# Neural-network predictions for possibly hypothetical materials

Task: estimate the ML-r2SCAN+rVV10 result for monoclinic Ga$_{2}$O$_{3}$ (100) covered by LaSF (101) (remark: this method failed a lab check).
Answer: ideal work of separation (W$_{sep}$) 0.66 J/m2

Q: What does ML-r²SCAN give for La$_{5}$Hf (P$\bar{6}$2m)?
A: The heat of formation is 0.07 eV atom⁻¹.

Q: What does ML-r2SCAN+rVV10 with HSE06 band edges give for Al (111)/LaInO$_{3}$ (100)?
A: The n-type Schottky barrier is 0.87 eV.

Q: What does ML-r2SCAN+D3 give for glassy Si–As–Se–S (35 at.% Si, 26 at.% As, 9 at.% Se and 30 at.% S) (remark: a learned potential made the glass)?
A: The predicted band gap excluding tail states is 2.03 eV.

Q: What does an ML model of a learned potential give for amorphous Sb12Ga11Se77?
A: The volumetric mass density is 4.67 g/cm3.

Task: estimate the ML-r2SCAN+rVV10 result for Ca$_{4}$BeTe$_{5}$ (Pm) (300 K).
Answer: κ$_{L}$ (isotopically pure) 1.97 W/m-K

Task: estimate the ML-DD-RSH-CAM result for the Nb$_{U}$ defect in UTm$_{6}$O$_{12}$ (R$\bar{3}$) (remark: further charges may be stable; 4f levels left out).
Answer: trap level E$_{t}$ − E$_{v}$ (1+/0) 1.68 eV

Q: What does ML-r²SCAN give for a dilute Zn impurity in Zr (zirconium) (P6$_{3}$/mmc)?
A: The solution energy relative to the elemental solute is -0.14 eV.